Machine-learning estimates, not calculations

Task: estimate the estimated r²SCAN+rVV10 result for P63/mmc CrSb(10-10) on Ia-3 Pr2O3(110) (remark: this method failed a lab check: work of separation).
Answer: work of separation 1.2 J/m²

Q: What does estimated r²SCAN+rVV10 give for Fd-3m LaRh2(110) on P63/mcm Ti5Si3(10-11)?
A: The work of separation is 4 J/m².

Task: estimate the estimated r²SCAN+rVV10 result for I4/mcm Pt3Ge(211) on Imm2 Cu2GeTe3(121).
Answer: work of separation 1.7 J/m²

Task: estimate the estimated r²SCAN+rVV10 result for In4Se3(010)/Sr3Sn2O7(100).
Answer: work of separation 0.4 J/m²